Surrogate-model predictions for possibly hypothetical materials:

Ni2B on AlGaSb2(001)
functional: ML-r2SCAN with HSE06 band edges
remark: this method failed a lab check
Ec − EF at the interface: 0.5 eV

Tl2TbCl5 (Pnma)
functional: ML-r2SCAN+rVV10
incompressibility: 27 GPa

Ba15Ga3Bi2O17 (C2/m)
functional: ML-r2SCAN+U
bare plasma frequency ωpl: 0.7 eV

Nd2USe5 (Pnma)
functional: ML-r2SCAN and r2SCAN+rVV10
ε(0): 19

Ru(11-20)/monolayer PtSe2
functional: ML-r2SCAN+rVV10 with HSE06 band edges
remark: this method failed a lab check
Ec − EF at the interface: 1.5 eV

IrGa/ZnO(000-1) interface
functional: ML-r²SCAN
interface energy per unit area: 1.0 J/m²

junction between BaSn0.5Ti0.5O3 and LaScO3, coherently strained to (001)-oriented PrScO3
functional: an ML model of a dielectric-dependent hybrid with spin–orbit coupling
remark: this method failed a lab check
band offset VBM(BaSn0.5Ti0.5O3) − VBM(LaScO3): -0.2 eV

Ir6Zn5Al (Cmcm)
functional: ML-HSE06
estimated E_gap: 0.0 eV

amorphous SiO2/HfO2 with an oxide layer of 50% Ac and 50% Sn
functional: ML-r²SCAN
remark: a learned potential made the glass; this method failed a lab check; the HfO2 is largely crystalline
threshold voltage shift: -0.40 V

AgRhSnS4 (Imma)
functional: ML-r²SCAN
estimated E_gap: 1.0 eV

Na3In(BO3)2 (P21/c)
functional: ML-r²SCAN
ε(0): 8

BaSn2S5 (Pccn), (110) surface
functional: ML-r²SCAN
IP: 5.7 eV